hexagonal Sc$_6$Al$_6$Ge$_4$PRh (space group P$\bar{6}$2m, no. 189)
functional: ML-DFT (r2SCAN)
cohesive energy: 4.78 eV/atom

orthorhombic Au$_5$LaSb$_2$ (space group Pmmn, no. 59)
functional: ML-DFT (r2SCAN)
permittivity at 633 nm (ε1): -3.1

orthorhombic Ga$_2$RuPt$_5$ (space group Pbam, no. 55)
functional: ML-DFT (r2SCAN)
lowest plasma frequency: 3.65 eV

rhombohedral Ag$_3$Cs$_3$As$_2$ (space group R$\bar{3}$m, no. 166)
functional: ML-r²SCAN+SOC
valence spin splitting: 0.00 meV

NbPt5Sb (space group P4/mmm)
functional: ML-DFT (r2SCAN)
universal anisotropy index: 1.10

tetragonal Zn$_2$Ni$_9$Zr (space group P4/mmm, no. 123)
functional: ML-DFT (r2SCAN)
reflectance (550 nm): 63.7 %

tetragonal V$_2$Cu$_2$Sc$_2$HfLa (space group P$\bar{4}$m2, no. 115)
functional: ML-DFT (r2SCAN)
mean interband ε2 from 800 to 2500 nm: 38.3

triclinic AlFeMg$_4$Li$_2$Te$_8$ (space group P1, no. 1)
functional: ML-hybrid DFT (HSE06)
estimated least direct gap: 1.96 eV

monoclinic Co$_5$Ca$_2$Ba$_5$F$_{29}$ (space group C2/c, no. 15)
functional: ML-r²SCAN+U
largest spin moment within a sphere: 3.11 μB

K2ZnS2 (space group Ibam, #72)
functional: ML-DFT (r2SCAN)
vibrational free energy (100 K): 23.7 meV/atom

Cr(110) on top of BiOCl(001) (matlockite structure)
functional: ML-r²SCAN+rVV10
remark: this method failed a lab check
work of adhesion (at most twice the metal's surface energy): 0.80 J/m²

C15Br11FO (space group Cc)
functional: ML-r²SCAN+SOC
valence spin splitting: 4.20 meV